ZrC$_{0.5084}$N$_{0.3116}$ shows an ML-estimated formation energy of around -1.4 eV/atom.
# ML-estimated formation enthalpy of ErSCl: -2.48 eV/atom
FeRuS3 has an ML-estimated formation enthalpy of -0.50 eV per atom.
KEr$_3$Cu$_6$O$_{11}$ is characterized by an ML-estimated energy of formation of -2.02 eV atom⁻¹.
-- ML-estimated enthalpy of formation from the elements of CrZnO$_4$ is -1.71 eV/atom
We take the ML-estimated formation enthalpy of Ti$_{0.8}$Sn$_{0.2}$S$_2$ to be -1.21 eV/atom.